A fitted model's guesses for real and hypothetical materials

Formula  Symmetry  Case  Functional  Remark  Result
CaAl$_4$Si$_2$O$_{10}$(OH)$_2$  Cc, No. 9  -  ML-r²SCAN  -  mean electron effective mass 0.48 electron masses
Pd(001) on Ca-terminated orthorhombic perovskite-type CaTiO$_3$(010)  -  -  ML-r2SCAN+rVV10 with HSE06 band edges  -  electron barrier 1.63 eV
Ga3ScN4  Pm  -  ML-r²SCAN  -  mean lattice thermal conductivity with one isotope of each element at 300 K by the Boltzmann equation in r2SCAN 76 W/(m K)
LiNiGeO4  Cc  -  ML-HSE06  -  predicted band gap 2.11 eV
largely disordered AlBe/a-Al$_2$O$_3$ gate stack, with 4.5 interfacial O atoms per nm²  -  -  ML-r²SCAN  a learned potential made the glass; this method failed a lab check  effective work function 3.44 eV
CdGa2I6  R3  -  ML-r2SCAN+rVV10  -  predicted band gap 2.38 eV
GaAs/In$_{0.25}$Ga$_{0.75}$As$_{0.75}$Sb$_{0.25}$ heterojunction (substrate: In$_{0.3125}$Al$_{0.6875}$As(110))  -  -  ML-HSE06 + spin-orbit coupling  this method failed a lab check  electron barrier from the first layer into the second 0.07 eV
ZnCoS2  Pmc21  -  ML-r²SCAN  -  static dielectric constant 9.2
bilayer TaTe4Cl  -  -  ML-r2SCAN+rVV10  this method failed a lab check  work of separation 0.308 J/m²
yttrium magnesium telluride (Y$_2$MgTe$_4$)  Pnma, No. 62  -  ML-r2SCAN+rVV10  -  formation energy -1.47 eV per atom
amorphous SiO$_2$/HfO$_2$ stack with an oxide layer whose cations are 75% zirconium and 25% gadolinium  -  -  ML-r²SCAN  a learned potential made the glass; this method failed a lab check; the HfO2 is largely crystalline  threshold shift -0.167 V
Sc2FePd5B2  P4/mbm  -  ML-r²SCAN  -  shear modulus 62 GPa
Cs2WOCl5  I4mm  -  ML-HSE06  -  predicted band gap 2.81 eV
Hf2GaAgIr4Pd4  R3m  -  ML-r²SCAN  -  resistivity at 300 K 24.2 μΩ cm
In$_x$Ga$_{1-x}$Sb (x = 0.5)/In$_{0.375}$Al$_{0.1875}$Ga$_{0.4375}$Sb heterojunction (substrate: GaSb(110))  -  -  ML-HSE06 + spin-orbit coupling  this method failed a lab check  electron barrier from the first layer into the second 0.18 eV
CdAlAsSe  R3m, No. 160  point defect Li$_{Cd}$, optimal growth conditions for forming the defect  ML-r2SCAN+rVV10 with HSE06 band edges  further charges may be stable  formation energy with Fermi level in mid gap 0.50 eV
(01$\bar{1}$2)-oriented intermetallic SrAg$_2$Zn$_9$ surface  R$\bar{3}$m, No. 166  -  ML-RPBE  -  surface energy 0.71 J/m²
(21$\bar{1}$)-oriented ordered Sr$_{0.5}$Ca$_{0.5}$Ag$_2$F$_4$ surface  P2$_1$/c, No. 14  -  ML-r²SCAN  -  surface energy 0.42 J/m²
silver bismuth disulfide  Pnma, No. 62  -  ML-HSEsol  -  static dielectric constant 27.7
gold  -  dilute-limit Ga incorporation  ML-r²SCAN  -  heat of solution from its element -0.22 eV
amorphous Si53Sb16Ga31  -  -  ML-r2SCAN+D3  a learned potential made the glass  predicted gap without tail states 1.54 eV
RbAgCdTe2  I-4m2  (112) surface, from the bulk band edges  ML-r²SCAN  -  ionization potential 4.74 eV
(10$\bar{1}$2)-oriented sodium metathioantimonite surface  P$\bar{3}$m1, No. 164  -  ML-r2SCAN+rVV10  -  ionization potential 4.65 eV
amorphous SiO$_2$/HfO$_2$ stack with an oxide layer whose cations are 75% lutetium and 25% lanthanum  -  -  ML-r²SCAN  a learned potential made the glass; this method failed a lab check; the HfO2 is largely crystalline  threshold shift -0.348 V
crystalline ZrAlC$_2$/a-HfO$_2$ gate stack, with 7 interfacial O atoms per nm²  -  -  ML-r²SCAN  a learned potential made the glass; this method failed a lab check  effective work function 4.38 eV
Ba$_2$ErTi$_3$Cu$_3$O$_8$  Pmmm, No. 47  -  ML-r²SCAN  -  mean linear thermal expansion at 300 K 10.1 ppm/K
CaSiO3  P21/c  interstitial Cu  an ML model of the study of a defect (r2SCAN, against HSE06's band edges)  further charges may be stable  defect's formation energy in mid-gap, under the growth that favours it 1.97 eV
YGa2 on c-BN(110)  -  -  ML-r2SCAN with HSE06 band edges  this method failed a lab check  electron barrier 2.51 eV
GaAs$_{1-x}$P$_x$ (x = 0.5625)/Al$_x$Ga$_{1-x}$As (x = 0.25) heterojunction (substrate: GaAs(001))  -  -  ML-HSE06 + spin-orbit coupling  this method failed a lab check  hole barrier from the first layer into the second -0.01 eV
HoTa$_6$GePd$_{11}$  Fm$\bar{3}$m, No. 225  -  ML-r²SCAN  -  formation energy -0.37 eV per atom
InAs/In$_x$Ga$_{1-x}$As (x = 0.3125) heterojunction (substrate: InAs(001))  -  -  ML-HSE06 + spin-orbit coupling  this method failed a lab check  hole barrier from the first layer into the second -0.24 eV
1T-TaS$_2$/ML MoS$_2$  -  -  ML-r2SCAN+rVV10 with HSE06 band edges  this method failed a lab check  electron barrier 1.06 eV